Surrogate-model predictions

Formula & Method & Remark & Result \\
\hline
P42/mnm MoO2(100) on Pm-3m NdHg(100) & surrogate r²SCAN+rVV10 & - & work of separation per unit area 3.23 J/m² \\
cubic LaPt$_{2}$(110) covered by cubic SrTl(100) & surrogate r²SCAN+rVV10 & - & work of separation per unit area 2.22 J/m² \\
cubic NdTe(100) covered by orthorhombic Nb$_{2}$C(100) & surrogate r²SCAN+rVV10 & - & work of separation per unit area 2.01 J/m² \\
SiC(110) [F-43m] covered by hexagonal ScB$_{2}$(10-11) & surrogate r²SCAN+rVV10 & this method failed a lab check: work of separation & work of separation per unit area 3.49 J/m² \\
TaN(10-11) [P-62m] covered by cubic LaRu$_{2}$(110) & surrogate r²SCAN+rVV10 & - & work of separation per unit area 3.62 J/m² \\
R-3m HgIn(10-14) on Fm-3m HoAs(100) & surrogate r²SCAN+rVV10 & - & work of separation per unit area 1.09 J/m² \\
tetragonal Ir$_{3}$Si(001) covered by cubic Bi$_{2}$Ru$_{2}$O$_{7}$(100) & surrogate r²SCAN+rVV10 & - & work of separation per unit area 2.18 J/m² \\
Hf(0001) in contact with VSi$_{2}$(11−21) & surrogate r²SCAN+rVV10 & this method has passed no lab check, and failed one on pairs that react & interface separation energy 4.15 J/m² \\
tetragonal Li$_{2}$CN$_{2}$(101) covered by rhombohedral HgIn(01-12) & surrogate r²SCAN+rVV10 & this method failed a lab check: work of separation & work of separation per unit area 0.4 J/m² \\
I41md TaP(001) on I-42m Cu2HgSiTe4(110) & surrogate r²SCAN+rVV10 & this method failed a lab check: work of separation & work of separation per unit area 2.54 J/m² \\
hexagonal Hf(0001) covered by hexagonal Pt$_{2}$Si$_{3}$(0001) & surrogate r²SCAN+rVV10 & - & work of separation per unit area 3.98 J/m² \\
monoclinic YTaO$_{4}$(001) covered by trigonal BaSb$_{2}$O$_{6}$(10-12) & surrogate r²SCAN+rVV10 & - & work of separation per unit area 1.47 J/m² \\
I4/mmm In(101) on P42/mnm CrO2(101) & surrogate r²SCAN+rVV10 & - & work of separation per unit area 1.25 J/m² \\
C2/c Pd5B2(201) on Pnma ScAlO3(110) & surrogate r²SCAN+rVV10 & this method failed a lab check: work of separation & work of separation per unit area 1.34 J/m² \\
orthorhombic Nb$_{5}$B$_{6}$(010) covered by hexagonal Ni$_{3}$N(10-11) & surrogate r²SCAN+rVV10 & - & work of separation per unit area 5.08 J/m² \\
trigonal NiTe$_{2}$(0001) covered by trigonal Ti$_{3}$O(0001) & surrogate r²SCAN+rVV10 & - & work of separation per unit area 2.75 J/m² \\
W(110) in contact with VSi$_{2}$(11−21) & surrogate r²SCAN+rVV10 & this method has passed no lab check, and failed one on pairs that react & interface separation energy 4.81 J/m² \\
rhombohedral LiPb(11-20) covered by cubic HoS(100) & surrogate r²SCAN+rVV10 & - & work of separation per unit area 0.87 J/m² \\
hexagonal Ti$_{5}$Si$_{3}$(10-10) covered by tetragonal CuMnAs(001) & surrogate r²SCAN+rVV10 & - & work of separation per unit area 3.73 J/m² \\
I4/mmm NbPd3(001) on R-3m CaGa2As2(10-14) & surrogate r²SCAN+rVV10 & this method failed a lab check: work of separation & work of separation per unit area 2.19 J/m² \\
tetragonal SrAu$_{2}$O$_{4}$(110) covered by orthorhombic Cu$_{3}$Al(021) & surrogate r²SCAN+rVV10 & this method failed a lab check: work of separation & work of separation per unit area 3.61 J/m² \\
tetragonal InGaP$_{2}$(100) [zincblende (110)] covered by SiO$_{2}$(100) [P4$_{1}$2$_{1}$2] & surrogate r²SCAN+rVV10 & - & work of separation per unit area 1.79 J/m² \\
hexagonal Co(0001) covered by hexagonal PtSn(10-10) & surrogate r²SCAN+rVV10 & - & work of separation per unit area 2.54 J/m² \\
I4/mcm Ba3SiO5(110) on Pbcm TlF(100) & surrogate r²SCAN+rVV10 & - & work of separation per unit area 0.61 J/m² \\